However they are worded, all statements below give machine-learned estimates of the named method's results, not calculations or measurements. Some random noise has been added.

Estimated binding energy (positive if they attract) (between neutral defects) for the Ti-Li pair (Ti_Ge–Li_Ge) in Ge (germanium) (ML-predicted hybrid DFT (HSE06)): about 1.72 eV.
Next is interstitial lithium neighboring a substitutional silicon dopant in germanium, where ML-predicted hybrid DFT (HSE06) puts the binding energy (positive if they attract) (between neutral defects) at -0.04 eV.
Based on ML-predicted hybrid DFT (HSE06), the pairing energy (neutral defects, positive if bound) for a pair made of a chlorine substitutional and the oxygen interstitial in Si (silicon) is estimated at about 2.0 eV.
In this work, the binding energy (positive if they attract) (between neutral defects) for the Sn-Pt pair (Sn_{Si}–Ptᵢ) in zinc-blende Si₀.₅Ge₀.₅ (alloy in an ordered configuration) at the ML-predicted hybrid DFT (HSE06) level is about 0.3 eV.
With ML-predicted hybrid DFT (HSE06), the stepwise interstitial binding energy for an interstitial Cl atom trapped by a cluster of two Al substituted next to a vacancy in elemental silicon (remark: all defects neutral) is about 4.13 eV.
For the E_bind (neutral defects, > 0 is attractive) for Au on Ge's site next to interstitial Ru in diamond-cubic Ge (Fd-3m), the ML-predicted hybrid DFT (HSE06) value is 1.4 eV.
Entry for Sc_i–Na_Si in diamond cubic Si (Fd-3m, no. 227): ML-predicted hybrid DFT (HSE06) complex binding energy (neutral defects, > 0 is attractive) = about 3.13 eV.
In this work, the pair binding energy (positive = bound) for neutral pair from neutral constituents for the (B_Si–Se_Ge) defect complex in zinc-blende Si₀.₅Ge₀.₅ (ordered alloy structure) at the ML-predicted hybrid DFT (HSE06) level is 1.5 eV.
Density functional theory with ML-predicted hybrid DFT (HSE06) puts the trapping energy (energy released when the neutral cluster binds one more neutral interstitial) for diamond-cubic Ge (Fd-3m) containing one O atom in an interstitial position attached to the Bi2V cluster at 1.65 eV.
The entry for the defect in Si made by adding interstitial Cr to a monovacancy with four Sb substituted in its first shell records the ML-predicted hybrid DFT (HSE06) interstitial detachment energy (cost of moving the added interstitial far from the cluster, all species neutral) as 1.3 eV.
ML-predicted hybrid DFT (HSE06) sequential binding energy (energy with which the preformed neutral cluster holds one further neutral interstitial) for one Mn atom in an interstitial position added to a vacant site bordered by four Zn in substitutional positions in diamond-cubic Ge (Fd-3m): 2.0 eV.
Here the binding energy E$_{b}$ (neutral pair from neutral constituents, > 0 is attractive) for a substitutional tellurium impurity adjacent to zinc at an interstitial site (Te$_{Ge}$–Zn$_{i}$) in diamond-cubic germanium is given by ML-predicted hybrid DFT (HSE06) as 0.54 eV.
Using ML-predicted hybrid DFT (HSE06), we find that the binding energy (positive if they attract) (between neutral defects) for a defect pair of Cl on a lattice site and an interstitial Ti atom in germanium (Ge) is 2.4 eV.
System: a fluorine–rhenium defect pair (FGe–ReGe) in zincblende SiGe (F-43m, ordered arrangement of the alloy atoms); functional: ML-predicted hybrid DFT (HSE06); binding energy (positive if they attract) (between neutral defects): 1.3 eV.
Applied to the complex formed by La replacing Si and Li in an interstitial position (La_Si–Liᵢ) in zincblende Si₀.₅Ge₀.₅ (an ordered alloy), ML-predicted hybrid DFT (HSE06) gives the complex binding energy (neutral pair from neutral constituents, positive = bound) as 1.85 eV.
When B$_\text{i}$–Zr$_\text{i}$ in Ge is treated with ML-predicted hybrid DFT (HSE06), the E$_b$ for neutral defects (isolated defects minus complex) is 2.0 eV.
The ML-predicted hybrid DFT (HSE06) functional places the association energy (neutral defects, positive = bound) for a complex of a substitutional Zr impurity and a lattice vacancy (Zr(Ge)–V(Ge)) in Ge at 2.4 eV.
In ML-predicted hybrid DFT (HSE06), the pair binding energy (neutral defects, energy cost of separating the pair) associated with Bi on Si's site next to Nb on Ge's site in zinc-blende SiGe (F-43m, an ordered alloy) is about 1.29 eV.
